Approximate values from a learned model for materials that may not exist

ML-r2SCAN shifted to the HSE06 gap gives Fr$_{2}$TlF$_{3}$ (Cmcm) a predicted onset above band gap of 0.129 eV.
ML-r2SCAN shifted to the HSE06 gap+SOC gives BiAuS$_{2}$ (Cm) a predicted onset above band gap of 0.236 eV.
ML-r2SCAN shifted to the HSE06 gap predicts that SrBiO$_{2}$(O$_{2}$) (Cm) has a predicted onset above band gap of 0.174 eV.
ML-r2SCAN+rVV10 shifted to the HSE06 gap gives C$_{15}$H$_{14}$F$_{2}$Na$_{2}$Si (P$\bar{1}$) a predicted onset above band gap of 0.071 eV.
ML-r2SCAN+rVV10 shifted to the HSE06 gap gives C$_{6}$H$_{8}$CaO$_{10}$S$_{2}$ (P$\bar{1}$) a predicted onset above band gap of 0.047 eV.
ML-r2SCAN+rVV10 shifted to the HSE06 gap predicts that Rb3NaNp2Te6 (I-4c2) has a predicted onset above band gap of 0.075 eV.
ML-r2SCAN+rVV10 shifted to the HSE06 gap predicts that Rb3ScSb2Se6 (C2/m) has a predicted onset above band gap of 0.297 eV.
ML-r2SCAN+rVV10 shifted to the HSE06 gap predicts that K3Zn2US6 (C2/m) has a predicted onset above band gap of 0.629 eV.
ML-r2SCAN shifted to the HSE06 gap predicts that BaBi7Ti6O24 (P1) has a predicted onset above band gap of 0.204 eV.
ML-r2SCAN shifted to the HSE06 gap predicts that AlGeIO$_{6}$ (P$\bar{1}$) has a predicted onset above band gap of 0.185 eV.
ML-r2SCAN shifted to the HSE06 gap gives NaMgN (F$\bar{4}$3m) a predicted onset above band gap of 0.027 eV.
ML-r2SCAN+rVV10 shifted to the HSE06 gap gives CsUNbSbS7 (P-1) a predicted onset above band gap of 0.093 eV.
ML-r2SCAN+rVV10 shifted to the HSE06 gap gives Cs$_{5}$Rb$_{3}$Cl$_{8}$ (R$\bar{3}$m) a predicted onset above band gap of 0.050 eV.
ML-r2SCAN shifted to the HSE06 gap gives K$_{2}$ZrH$_{6}$ (Ama2) a predicted onset above band gap of 0.202 eV.
ML-r2SCAN shifted to the HSE06 gap predicts that Cs2ZrP3H9 (R3) has a predicted onset above band gap of 0.090 eV.
ML-r2SCAN shifted to the HSE06 gap predicts that Sr$_{4}$Pa$_{2}$ZnInF$_{27}$ (C2/c) has a predicted onset above band gap of 0.068 eV.